Calculated results with some random noise added

approximate HSE06 run on cubic GaP, N on P's site next to Te on P's site finished: neutral binding energy = 0.77 eV
approximate HSE06 run on bixbyite In2O3, interstitial O atom with a single H interstitial as its nearest neighbour finished: binding energy at E_F = mid-gap = 0.04 eV